ML estimates for materials that may not exist:

1. tetragonal BeMg<sub>2</sub>HgTe<sub>4</sub> [I-42m], (103) face: ML-r2SCAN+rVV10 ionization potential (IP) 5.61 eV